Surrogate-model predictions

LiTl(100) (Pm-3m)/BeSe(100) (F-43m) junction
functional: ML-estimated r²SCAN+rVV10
remark: this method failed a lab check: work of separation
ideal work of separation: 1.12 J/m²